Surrogate-model predictions for known or invented materials:

We ran ML-r2SCAN+rVV10 on amorphous Si69Al31 oxynitride with 22% N (remark: a learned potential made the glass) and found that its Young's modulus of elasticity is 120 GPa.
We ran ML-r2SCAN+rVV10 on amorphous WO₃–Al₂O₃ (85.1 mol% WO₃, 14.9 mol% Al₂O₃) (remark: a learned potential made the glass) and found that its Young's modulus of elasticity is 41.2 GPa.
We ran ML-r2SCAN+rVV10 on amorphous Sn₂₆Ge₁₁Te₁₂Se₅₁ (at.%) (remark: a learned potential made the glass) and found that its Young's modulus of elasticity is 21.6 GPa.
We ran ML-r2SCAN+rVV10 on amorphous SnO₂–Ga₂O₃–GeO₂ (43.9 mol% SnO₂, 22 mol% Ga₂O₃, 34.1 mol% GeO₂) (remark: a learned potential made the glass) and found that its Young's modulus of elasticity is 107 GPa.
We ran ML-r2SCAN on Fe₆₁Ta₁₂W₁₁B₁₆ glass (at.%) (remark: a learned potential made the glass; the modulus is about 15% above a fully relaxed glass's) and found that its Young's modulus of elasticity is 176 GPa.
We ran ML-r2SCAN+rVV10 on amorphous Mg₃₄Si₈Te₅₈ (at.%) (remark: a learned potential made the glass) and found that its Young's modulus of elasticity is 30.0 GPa.
We ran ML-r2SCAN on amorphous Fe58B23P19 (remark: a learned potential made the glass; the modulus is about 15% above a fully relaxed glass's) and found that its Young's modulus of elasticity is 178 GPa.
When amorphous As₃₁Se₂₇S₄₂ (at.%) is calculated with ML-r2SCAN+rVV10 (remark: a learned potential made the glass), the Young's modulus of elasticity is 13.4 GPa.